Machine-learning estimates, not calculations

Calculations on F on O's site next to Te on O's site in bixbyite In2O3 (Ia-3) with estimated HSE06 yield a complex binding energy (isolated defects minus complex) for Fermi level at the host's own trapped hole's level of -1.37 eV.
Calculations on a scandium-on-gallium substitution neighboring a carbon-on-oxygen substitution (Sc_{Ga}–C_{O}) in beta-Ga₂O₃ (C2/m) with surrogate HSE06 yield a complex binding energy (isolated defects minus complex) for C_{O}⁰ + Sc_{Ga}⁰ -> (C_{O}-Sc_{Ga})⁰ of -0.63 eV.